Source of all values: a machine-learned model estimating the named method's output, not calculations or measurements. Some random noise has been added.

According to estimated DFT (r2SCAN), the segregation energy per dopant atom for Se at a site normally held by Ge at the interface of Ge(110) with an overlayer of Yb (remark: an idealized interface) equals -4.4 eV.
Applied to substitutional Sb at an interface site in the Au2Ga/Si(100) stack (remark: an idealized interface), estimated DFT (r2SCAN) gives the bulk-to-interface transfer energy (dopant energy at the best interface site minus that in the semiconductor) as -1.4 eV.
Using estimated DFT (r2SCAN), we find that the segregation energy for Al on a host lattice site at the plane of contact between Pd2Ge (Fe2P type) and Si(111) (remark: an idealized interface) is about -1.9 eV.
If you need the dopant segregation energy (best interface site relative to the semiconductor interior, negative if the interface is preferred) for an interstitial F atom placed at the YTe-on-Si(111) interface (remark: an idealized interface), estimated DFT (r2SCAN) gives -3.2 eV.
The predicted segregation energy (dopant energy at the best interface site minus that inside the semiconductor) for one Ag atom in an interstitial position at the interface that Si(111) forms with Cr (remark: an idealized interface), using estimated DFT (r2SCAN), is -1.84 eV.
With estimated DFT (r2SCAN), the solute segregation energy (energy with the dopant at its preferred interface site less that with it in the semiconductor) for the Bi-on-Si substitution placed at the TaIr3 (relaxed from COD 1538001)-on-Si(110) interface (remark: an idealized interface) is -1.4 eV.
